Predictions of a model fitted to DFT for real and hypothetical materials (not simulated directly).

ML-r2SCAN meta-GGA gives a (100) slab of monazite-type LaVO₄ (from the bulk band edges) an ionization potential of 7.31 eV.

ML-r²SCAN+rVV10 gives cubic YPt₃(111) grown on hexagonal AgCoO₂(0001) (remark: this method failed a lab check) a work of separation of 2.55 J/m².

ML-r2SCAN meta-GGA gives Y2GaRe6Ni9Ge5 (P-1) a shear modulus of 79 GPa.

ML-r2SCAN meta-GGA predicts that a (3-1-24) slab of Sr₃TeO₆ (R-3) has an ionization potential of 4.18 eV.